None of the values below was calculated or measured; each is a machine-learned estimate of what the named method would yield. Some random noise has been added.

If ML-r2SCAN+rVV10 is used for TaB (111) (CrB structure) coated with RuAl (110), with 6.9e14 hydrogen atoms per square centimetre at the boundary (remark: this method has passed no lab check, and failed one on pairs that react), the resulting relaxed separation work (lower of the values for leaving the impurity on the film or on the substrate) is about 3.18 J/m2.
For YOF (0001) (rhombohedral oxyfluoride structure) covered first with 6.7 atoms of fluorine per square nanometre and then with Co (0001) (remark: not checked against measurements), the work of separation at the ML-r2SCAN level of theory is 0.4 J/m2.
The relaxed separation work for a layer of Ta (110) on a substrate of HfO2 (001) (baddeleyite structure) with 0.18 ML of oxygen sandwiched between them (remark: not checked against measurements), according to ML-r2SCAN, is 1.9 J/m2.
For TiN (110) (rock salt structure) coated with Ta (110), with 9.1 atoms/nm² of nitrogen at the boundary (remark: not checked against measurements), ML-r2SCAN gives the work of separation as 1.94 J/m2.
ML-r2SCAN | the Al (111)/Ti-terminated TiB2 (0001) (aluminium diboride structure) stack with 10.8 atoms/nm² of oxygen between the layers (remark: not checked against measurements) | separation energy per unit area (after relaxation, impurity kept on the side that minimizes the energy) | 1.5 J/m2
[ML-r2SCAN+rVV10] The relaxed interfacial work of separation for Cr (110) on GeO2 (110) (rutile structure) with chlorine at a dose of 2.8e14 cm^-2 where the two meet (remark: this method failed a lab check: a work of adhesion's change between two substrates) is 0.4 J/m2.
Density functional theory with ML-r2SCAN+rVV10 puts the work of separation (relaxed separated slabs minus the joined interface, per unit area, with the impurity on its preferred side) for a layer of Cd (0001) on a substrate of CaO (110) (rock salt structure) with 5.3e14 sulfur atoms per square centimetre sandwiched between them (remark: this method failed a lab check: a work of adhesion's change between two substrates) at 1.2 J/m2.
Our ML-r2SCAN+rVV10 estimate of the work of separation after relaxation for an interface holding chromium at a dose of 8.9e14 cm^-2 between Al (111) and HfO2 (101) (tetragonal zirconia structure) (remark: this method failed a lab check: a work of adhesion's change between two substrates) is 2.2 J/m2.
The ML-r2SCAN+rVV10 result for the relaxed work of separation of Ca (111) bonded to Ti-terminated Ti2AlC (0001) (211 MAX structure) with fluorine at a coverage of 1.71 ML in between (remark: this method has passed no lab check, and failed one on pairs that react) is 0.93 J/m2.
According to ML-r2SCAN, the relaxed work of separation (impurity left on the energetically preferred surface) for Na (110)/Sn-terminated Zr2SnC (0001) (211 MAX structure) with 9.7e14 atoms/cm² of chlorine between film and substrate (remark: not checked against measurements) equals 1.1 J/m2.
